{"formula": "Ho₃MoCr₂B₁₂", "sg": "C2/m", "case": "(110)-oriented surface", "xc": "ML-DFT (r2SCAN)", "surface energy σ [J m⁻²]": 2.80}
{"formula": "ZrNi₈Au₃", "sg": "R3m", "case": "(112̄0)-oriented surface", "xc": "ML-DFT (r2SCAN)", "surface energy σ [J m⁻²]": 1.94}
{"formula": "Ca₂HgF₆", "sg": "P3̄1m", "case": "(112̄2)-oriented surface", "xc": "ML-DFT (r2SCAN)", "surface energy σ [J m⁻²]": 0.49}
{"formula": "Pd₄Bi₅O", "sg": "Immm", "case": "(100)-oriented surface", "xc": "ML-DFT (r2SCAN)", "surface energy σ [J m⁻²]": 0.42}
{"formula": "C₁₅H₁₆N₂OS", "sg": "P2₁", "case": "(100)-oriented surface", "xc": "ML-r2SCAN+rVV10", "surface energy σ [J m⁻²]": 0.10}
{"formula": "NaBi₄Mn₃W₈O₃₂", "sg": "P1̄", "case": "(101)-oriented surface", "xc": "ML-DFT (r2SCAN)", "surface energy σ [J m⁻²]": 0.61}
{"formula": "Na₁₃Cd₂", "sg": "P1̄", "case": "(110)-oriented surface", "xc": "ML-r2SCAN+rVV10", "surface energy σ [J m⁻²]": 0.30}
{"formula": "Bi₂O(SO₄)", "sg": "C2/m", "case": "(201)-oriented surface", "xc": "ML-DFT (r2SCAN)", "surface energy σ [J m⁻²]": 0.34}
{"formula": "CsRuIr₂In₃", "sg": "P2₁/m", "case": "(100)-oriented surface", "xc": "ML-DFT (r2SCAN)", "surface energy σ [J m⁻²]": 0.17}
{"formula": "CeOs₂", "sg": "P6₃/mmc", "case": "(101̄2)-oriented surface", "xc": "ML-DFT (r2SCAN)", "surface energy σ [J m⁻²]": 1.98}
{"formula": "C₆H₆BrNO₂", "sg": "P2₁/c", "case": "(100)-oriented surface", "xc": "ML-DFT (r2SCAN)", "surface energy σ [J m⁻²]": 0.06}
{"formula": "Ti3Re5Os", "sg": "R-3", "case": "(10-11) surface", "xc": "ML-DFT (r2SCAN)", "surface energy σ [J m⁻²]": 3.26}
{"formula": "Sr₂La₂MgHf₃O₁₂", "sg": "P1", "case": "(100)-oriented surface", "xc": "ML-DFT (r2SCAN)", "surface energy σ [J m⁻²]": 1.35}
{"formula": "AlGaB6P8", "sg": "P-43m", "case": "(110) surface", "xc": "ML-DFT (r2SCAN)", "surface energy σ [J m⁻²]": 1.53}
{"formula": "HgZn₅Si₆As₁₂", "sg": "I4̄", "case": "(001)-oriented surface", "xc": "ML-DFT (r2SCAN)", "surface energy σ [J m⁻²]": 0.82}
{"formula": "Zn8AlPb7Sb16", "sg": "I-4", "case": "(101) surface", "xc": "ML-DFT (r2SCAN)", "surface energy σ [J m⁻²]": 0.41}